Estimated by a model fitted to DFT

According to ML-predicted r2SCAN+rVV10, Sn (100)/fluorite-type CeO2 (110) (remark: this method failed a lab check: a work of adhesion's change between two substrates) has an interfacial work of separation of 1 J/m2.
According to ML-predicted r2SCAN+rVV10, hexagonal La (0001) grown on cubic SnTe (100) (remark: this method failed a lab check: work of separation) has an interfacial work of separation of 1.8 J/m2.
According to ML-predicted r2SCAN+rVV10, Im-3m W(110) on Pnma GdAlO3(110) (remark: this method failed a lab check: work of separation) has an interfacial work of separation of 1.9 J/m2.
According to ML-predicted r2SCAN+rVV10, L12 Ni3Si (100) grown on trigonal SrMg2Bi2 (0001) (remark: this method failed a lab check: work of separation) has an interfacial work of separation of 2.2 J/m2.